Estimates for ideal, clean interfaces

{"compound": "P63/mmc Ti(10-10)/P2/c MgWO4(010) junction", "method": "surrogate r²SCAN+rVV10", "remark": "this method failed a lab check: work of separation", "work of separation [J/m²]": 2.81}
{"compound": "P6/mmm ThNi2(10-11)/Pbam Ru5Si3(010) junction", "method": "surrogate r²SCAN+rVV10", "work of separation [J/m²]": 4.28}
{"compound": "P63/mmc MnSb(10-10) on Cmce CoGe2(110)", "method": "surrogate r²SCAN+rVV10", "work of separation [J/m²]": 2.13}
{"compound": "Fd-3m La2Hf2O7(110) on R-3 BaSnF6(10-10)", "method": "surrogate r²SCAN+rVV10", "work of separation [J/m²]": 0.74}
{"compound": "Fm-3m HgF2(110)/Pm-3m LaAlO3(110) junction", "method": "surrogate r²SCAN+rVV10", "work of separation [J/m²]": 2.74}
{"compound": "Pm-3m TbMg(110)/P4/nmm SrHCl(001) junction", "method": "surrogate r²SCAN+rVV10", "remark": "this method failed a lab check: work of separation", "work of separation [J/m²]": 0.46}
{"compound": "Fd-3m ZnAl2O4(110) on Fm-3m KF(100)", "method": "surrogate r²SCAN+rVV10", "work of separation [J/m²]": 0.63}
{"compound": "P4/mbm Nb3B2(111)/P42/mnm MgF2(101) junction", "method": "surrogate r²SCAN+rVV10", "remark": "this method failed a lab check: work of separation", "work of separation [J/m²]": 1.38}
{"compound": "P63/mmc Mg(10-10) on Pnma YScO3(110)", "method": "surrogate r²SCAN+rVV10", "remark": "this method failed a lab check: work of separation", "work of separation [J/m²]": 1.22}
{"compound": "Pm-3n Nb3Te(111)/P63/mmc AuSn(0001) junction", "method": "surrogate r²SCAN+rVV10", "work of separation [J/m²]": 3.36}
{"compound": "Sr(111)/FeSi-structured RhSi(110) interface", "method": "surrogate r²SCAN+rVV10", "remark": "this method has passed no lab check, and failed one on pairs that react", "work of separation [J/m²]": 2.22}
{"compound": "Pt3Sn(111)/B-type pentoxide-structured Ta2O5(100) interface", "method": "surrogate r²SCAN+rVV10", "remark": "this method failed a lab check: a work of adhesion's change between two substrates", "work of separation [J/m²]": 0.92}
{"compound": "Pm-3m CoGa(110) on C2/m As2Te3(100)", "method": "surrogate r²SCAN+rVV10", "remark": "this method failed a lab check: work of separation", "work of separation [J/m²]": 0.8}
{"compound": "Im-3m Ta(100)/Pm-3m NbRh3(111) junction", "method": "surrogate r²SCAN+rVV10", "work of separation [J/m²]": 4.86}
{"compound": "P42/mnm SnO2(100)/P-31m CdAs2O6(10-10) junction", "method": "surrogate r²SCAN+rVV10", "work of separation [J/m²]": 0.67}
{"compound": "Pm-3m YbPd(110)/Amm2 KNbO3(100) junction", "method": "surrogate r²SCAN+rVV10", "remark": "this method failed a lab check: work of separation", "work of separation [J/m²]": 0.69}
{"compound": "Zr(0001)/Fe2P-structured Pd2Si(10−11) interface", "method": "surrogate r²SCAN+rVV10", "remark": "this method has passed no lab check, and failed one on pairs that react", "work of separation [J/m²]": 3.79}
{"compound": "Pnma LaFeO3(110)/P-3m1 ZrSe2(0001) junction", "method": "surrogate r²SCAN+rVV10", "work of separation [J/m²]": 0.33}
{"compound": "Au(001)/rock salt-structured VC(110) interface", "method": "surrogate r²SCAN+rVV10", "remark": "this method has passed no lab check, and failed one on pairs that react", "work of separation [J/m²]": 2.85}
{"compound": "P4/mmm CuAu(001) on Fm-3m YP(100)", "method": "surrogate r²SCAN+rVV10", "work of separation [J/m²]": 2.24}
{"compound": "Pm-3m BaMoO3(110)/P-43m Cu3TaSe4(110) junction", "method": "surrogate r²SCAN+rVV10", "remark": "this method failed a lab check: work of separation", "work of separation [J/m²]": 0.95}
{"compound": "P63/mmc PdTe(10-10)/Pnma SrHfO3(010) junction", "method": "surrogate r²SCAN+rVV10", "remark": "this method failed a lab check: work of separation", "work of separation [J/m²]": 0.57}
{"compound": "P42/mnm Bi2MgO6(110)/Pn-3m SiC2N4(110) junction", "method": "surrogate r²SCAN+rVV10", "work of separation [J/m²]": 0.68}
{"compound": "I4/mcm TiSb2(112) on P3221 SiO2(10-10)", "method": "surrogate r²SCAN+rVV10", "remark": "this method failed a lab check: work of separation", "work of separation [J/m²]": 2.25}
{"compound": "Fm-3m YB12(100)/P-3m1 Ag2BaS2(0001) junction", "method": "surrogate r²SCAN+rVV10", "remark": "this method failed a lab check: work of separation", "work of separation [J/m²]": 0.92}
{"compound": "P63/mmc Ho(0001) on P6/mmm CoSn(20-21)", "method": "surrogate r²SCAN+rVV10", "work of separation [J/m²]": 3.06}
{"compound": "R32 Ni3S2(10-11)/F-43m TiPtGe(100) junction", "method": "surrogate r²SCAN+rVV10", "remark": "this method failed a lab check: work of separation", "work of separation [J/m²]": 2.28}
{"compound": "Bi(0001) on KCl(001) (rock salt structure)", "method": "surrogate r²SCAN+rVV10", "remark": "this method failed a lab check: a work of adhesion's change between two substrates", "work of separation [J/m²]": 0.19}
{"compound": "Fdd2 Y3Ge5(001) on P6/mmm TaB2(0001)", "method": "surrogate r²SCAN+rVV10", "work of separation [J/m²]": 3.49}
{"compound": "C2/m TaSb2(10-1)/Pnma TiB(101) junction", "method": "surrogate r²SCAN+rVV10", "work of separation [J/m²]": 2.87}
{"compound": "P4/nmm AgLaOS(001)/Pbam PbZrO3(001) junction", "method": "surrogate r²SCAN+rVV10", "work of separation [J/m²]": 1.27}
{"compound": "P63/mmc Ru(0001)/Pnma LaFeO3(110) junction", "method": "surrogate r²SCAN+rVV10", "remark": "this method failed a lab check: work of separation", "work of separation [J/m²]": 1.46}